Estimated by a model fitted to DFT

Task: estimate the ML-predicted r²SCAN result for Ta migration by the vacancy mechanism in SiC (space group P63mc) (4H, on C's site, paired with a vacancy of C, charge 0).
Answer: migration barrier 4.78 eV